Surrogate-model predictions

We ran estimated r2SCAN+rVV10 on Hf5Si3(10-10) grown on TiTc(110) and found that its work of separation W_sep is 5.1 J m-2.